# Learned estimates of DFT results for materials that may not exist (not calculations)

compound, space group, case, functional, remark, result
Ti3Ni on amorphous ZrO2, -, -, ML-r2SCAN, a learned potential made the glass, work of separation W_sep without relaxation 4.3 J/m²
Cd3Li6Si2Te9, P-1, Te monovacancy, ML-r²SCAN+rVV10 with HSE06 band edges, further charges may be stable, E(1+/0) - E_VBM 0.6 eV
amorphous Cu65Y35 oxide, -, -, ML-r²SCAN+rVV10, a learned potential made the glass, gravimetric density 5.5 g/cm³
CuV12AlNb3Mn3, P4/mmm, -, ML-r2SCAN, -, Drude plasma energy ħΩ_p 2.8 eV
In-Al-Hf-O glass (cation ratio In:Al:Hf = 63:28:9), -, -, ML-r2SCAN, a learned potential made the glass, zero-frequency dielectric constant 15
Ba4MnRe7B19 (barium manganese rhenium boride), P6/mmm, -, ML-r2SCAN, -, E_f -0.3 eV/atom
K3OCl, Pm-3m, O self-interstitial, ML-HSE06, further charges may be stable, E(0/1-) - E_VBM 1.8 eV
OsMg15Si16O48, Immm, -, ML-DD-RSH-CAM with spin-orbit coupling, -, predicted electronic band gap 5.4 eV
SnGe3S6, P21, -, ML-r²SCAN+D4, -, E_f -0.4 eV/atom
amorphous Hf38Si35Ni27 oxide, -, -, ML-r²SCAN with HSE06's shift, a learned potential made the glass; this method failed a lab check, predicted optical band gap (Tauc) 5.2 eV
Ni5Ta6B3C2, Pmmn, -, "ML-r²SCAN, quasi-harmonic to first order", -, α_V/3 at 300 K (r2SCAN) 7 ppm/K
"InAs/AlAs0.75Sb0.25 interface, (110) orientation, at the in-plane lattice constant of InP", -, -, ML-HSE06+SOC, this method failed a lab check, valence-band offset (InAs minus AlAs0.75Sb0.25) 0.3 eV
Hf6VTe2 (hafnium vanadium telluride), P-62m, -, ML-r2SCAN, -, G-modulus 54 GPa
Ca2TaTe4, P2/m, (101) surface, ML-r2SCAN, -, valence band maximum below the vacuum level 4.5 eV
KRbAu2Cl8 (potassium rubidium gold chloride), P2/m, -, ML-r2SCAN, -, high-frequency dielectric constant 3.2
BaSr3In intermetallic, P2_1/c, -, ML-r2SCAN, -, Drude plasma energy ħΩ_p 1.1 eV
"amorphous SiO2/HfO2 with a mixed-oxide dipole layer (50% B, 50% Yb)", -, -, ML-r2SCAN, a learned potential made the glass; this method failed a lab check; the HfO2 is largely crystalline, shift in threshold voltage -0.20 V
Cr(O2)F4, P-1, -, ML-r²SCAN+rVV10, -, CBM effective mass 8 m₀
LuCo3B4O12, C2, -, ML-HSE06, -, high-frequency dielectric constant 4.5
Zr-Ta-Si-O glass (cation ratio Zr:Ta:Si = 63:30:7), -, -, ML-r2SCAN, a learned potential made the glass, zero-frequency dielectric constant 20
Ge2S3, Pbca, at 300 K, ML-r²SCAN+rVV10, -, isotopically pure lattice thermal conductivity 2.5 W/(m·K)
Al2GeSe, I-42d, -, ML-r2SCAN, -, orientation-averaged linear expansion coefficient α(300 K) 7 ppm/K
K4Ta3NbO12 (potassium tantalum niobium oxide), R3, "neutral K monovacancy, K-rich growth conditions", ML-r2SCAN, -, formation energy E_f 4.7 eV
H11C9N11O5, C2/c, (11-1)-oriented surface, ML-r2SCAN, -, specific surface energy 0.1 J/m²
Co3Sr on amorphous HfO2, -, -, ML-r2SCAN, a learned potential made the glass, work of separation W_sep without relaxation 2.2 J/m²
β-Al0.75Ga1.25O3/β-Al0.75In0.5Ga0.75O3 on β-Al0.25Ga1.75O3(010), -, -, an ML model of a dielectric-dependent hybrid+SOC, this method failed a lab check, valence-band offset (β-Al0.75Ga1.25O3 minus β-Al0.75In0.5Ga0.75O3) 0.0 eV
Ba2MgPd4Sb3, P-4m2, -, ML-r2SCAN, -, Drude plasma energy ħΩ_p 3.6 eV
Au(111) bonded to orthorhombic perovskite-type CaZrO3(001), -, -, ML-r²SCAN+rVV10 with HSE06 band edges, -, n-type barrier height 2.7 eV
K14SiSn7Te28S2, I-4, -, ML-r2SCAN, -, r2SCAN high-frequency relative permittivity 6.7
ordered In0.25Al0.75As, P-43m, "Si atom occupying an As lattice site, growth conditions most conducive to defect formation", ML-r²SCAN with HSE06 band edges, further charges may be stable, formation energy for E_F in the middle of the band gap 0.8 eV
crystalline ReMo/amorphous HfO2 interface, -, -, ML-r2SCAN, a learned potential made the glass, work of separation W_sep without relaxation 2.7 J/m²
BiZn2AlLi2S6, Cc, (101)-oriented surface, ML-r²SCAN+rVV10, -, specific surface energy 0.6 J/m²